Estimates for ideal, clean interfaces

Q: What does ML-r2SCAN+rVV10 give for P21/c Ba3P14(010) covered by I4/mmm Ca4Bi2O(001)?
A: The work of separation per unit area is 0.37 J/m².

Task: estimate the ML-r2SCAN+rVV10 result for P4/nmm ZrSiSe(001) covered by I4/mcm Fe2B(001).
Answer: work of separation per unit area 1.57 J/m²

Q: What does ML-r2SCAN+rVV10 give for 4H SiC(10-10) covered by Pm-3m HfRu(100) (remark: this method failed a lab check: work of separation)?
A: The work of separation per unit area is 4.63 J/m².

Task: estimate the ML-r2SCAN+rVV10 result for P-3m1 Sc2C(01-11) covered by I4/mcm Ta2Ni(110).
Answer: work of separation per unit area 3.48 J/m²

Task: estimate the ML-r2SCAN+rVV10 result for Pnnm Pd2B(110) covered by P42/mnm Ti2N(111).
Answer: work of separation per unit area 3.29 J/m²

Task: estimate the ML-r2SCAN+rVV10 result for P-3m1 Ag2BaS2(0001) covered by P-3m1 MgBr2(0001).
Answer: work of separation per unit area 0.34 J/m²

Q: What does ML-r2SCAN+rVV10 give for P63/mmc Ti3AlC2(0001) covered by I4/mcm Ta2Si(101)?
A: The work of separation per unit area is 3.99 J/m².

Q: What does ML-r2SCAN+rVV10 give for R-3c NdAlO3(10-14) covered by Pm-3m HoHg(110) (remark: this method failed a lab check: work of separation)?
A: The work of separation per unit area is 1.98 J/m².

Task: estimate the ML-r2SCAN+rVV10 result for Fm-3m RbF(100) covered by I41/a BaMoO4(001).
Answer: work of separation per unit area 0.53 J/m²

Task: estimate the ML-r2SCAN+rVV10 result for P63/mmc Ru(0001) covered by P63/mmc Os(10-11).
Answer: work of separation per unit area 6.25 J/m²

Q: What does ML-r2SCAN+rVV10 give for V(110) on Al-ended Nb2AlC(0001) (211 MAX structure) (remark: this method has passed no lab check, and failed one on pairs that react)?
A: The interface separation energy is 4.16 J/m².

Q: What does ML-r2SCAN+rVV10 give for Pm-3m TiIr3(110) covered by Fd-3m LiGa(111)?
A: The work of separation per unit area is 3.59 J/m².